Values estimated by a neural network for materials that may not exist (not first-principles results):

ML-r²SCAN predicts that HfTi4Nb2 (R-3m) has a D(E$_{F}$) of 1.08 per eV per atom. ML-r²SCAN predicts that ScHf$_{2}$Ga$_{9}$ (P4/mmm) has a D(E$_{F}$) of 0.350 per eV per atom. ML-r2SCAN+rVV10 predicts that Ba$_{4}$Bi$_{3}$ (I-43d) has a D(E$_{F}$) of 1.03 per eV per atom. ML-r²SCAN predicts that MgPd$_{4}$Zn (C2/m) has a D(E$_{F}$) of 0.320 per eV per atom. ML-r²SCAN gives Ta$_{5}$Ru$_{3}$ (Im-3m) a D(E$_{F}$) of 0.535 per eV per atom. ML-r²SCAN gives Hf$_{6}$SiAg$_{2}$ (P-62m) a D(E$_{F}$) of 0.89 per eV per atom. ML-r²SCAN predicts that Ti$_{4}$Au$_{5}$Cu (P2$_{1}$/m) has a D(E$_{F}$) of 0.534 per eV per atom. ML-r²SCAN gives Sr4Mn3Zn12Ga4NiPd8 (Cm) a D(E$_{F}$) of 0.401 per eV per atom. ML-r²SCAN gives Mg3Sb2Ga2 (P-1) a D(E$_{F}$) of 0.156 per eV per atom. ML-r²SCAN predicts that TaRu$_{2}$Ni$_{3}$ (P4/mmm) has a D(E$_{F}$) of 0.79 per eV per atom. ML-r²SCAN gives Na$_{15}$In$_{4}$Sb$_{4}$C$_{12}$S$_{8}$ (Amm2) a D(E$_{F}$) of 0.092 per eV per atom. ML-r²SCAN gives CeV$_{6}$B$_{2}$IrRh$_{8}$ (P6$_{3}$/mmc) a D(E$_{F}$) of 0.692 per eV per atom. ML-r²SCAN gives LaPt$_{2}$SbSi (P4/nmm) a D(E$_{F}$) of 0.368 per eV per atom. ML-r²SCAN gives Sr$_{2}$InO (Amm2) a D(E$_{F}$) of 0.235 per eV per atom. ML-r²SCAN predicts that Ti15Co3NiAs8Au5 (P-3m1) has a D(E$_{F}$) of 0.574 per eV per atom. ML-r²SCAN predicts that Sr$_{2}$Nb$_{2}$Fe$_{5}$Ni$_{5}$Pt$_{6}$ (P4/mmm) has a D(E$_{F}$) of 0.514 per eV per atom. ML-r²SCAN predicts that Ca$_{8}$Zr$_{3}$Ti$_{3}$In$_{7}$Pd$_{2}$ (P2$_{1}$/m) has a D(E$_{F}$) of 0.445 per eV per atom. ML-r²SCAN gives Sr3Cu4Al7 (C2/m) a D(E$_{F}$) of 0.373 per eV per atom. ML-r²SCAN predicts that Y$_{5}$MgAl$_{4}$ (P4/mmm) has a D(E$_{F}$) of 0.439 per eV per atom. ML-r²SCAN predicts that ZrTi$_{4}$Rh$_{3}$W$_{9}$ (P4mm) has a D(E$_{F}$) of 0.514 per eV per atom. ML-r²SCAN gives Ba$_{6}$Ce$_{6}$B$_{4}$Ru$_{3}$C$_{6}$ (P4mm) a D(E$_{F}$) of 0.654 per eV per atom. ML-r²SCAN gives Zr3Ti3NbV6Mo3 (R-3m) a D(E$_{F}$) of 1.11 per eV per atom. ML-r²SCAN predicts that La$_{4}$Mn$_{6}$Re$_{7}$Ni$_{17}$ (Pc) has a D(E$_{F}$) of 0.585 per eV per atom. ML-r²SCAN gives Li$_{6}$MnZn$_{21}$Ag$_{2}$Sn$_{2}$ (P-1) a D(E$_{F}$) of 0.264 per eV per atom. ML-r²SCAN predicts that Ag$_{6}$Al$_{2}$Zn (C2/m) has a D(E$_{F}$) of 0.249 per eV per atom. ML-r²SCAN gives Zr$_{8}$Fe$_{3}$Ge$_{4}$Rh$_{6}$ (R-3m) a D(E$_{F}$) of 0.433 per eV per atom. ML-r²SCAN gives Nb3Rh2Zn3 (P-62m) a D(E$_{F}$) of 0.584 per eV per atom. ML-r²SCAN predicts that Co$_{4}$SnRh$_{7}$ (P6$_{3}$/mmc) has a D(E$_{F}$) of 0.78 per eV per atom. ML-r²SCAN predicts that ScZnInNi (I4/mmm) has a D(E$_{F}$) of 0.464 per eV per atom. ML-r²SCAN predicts that La$_{3}$FePt$_{2}$ (P4/mmm) has a D(E$_{F}$) of 0.76 per eV per atom. ML-r²SCAN predicts that HfCuZn5 (P4/mmm) has a D(E$_{F}$) of 0.337 per eV per atom. ML-r²SCAN gives Hf$_{5}$Se$_{4}$O (R-3m) a D(E$_{F}$) of 0.342 per eV per atom.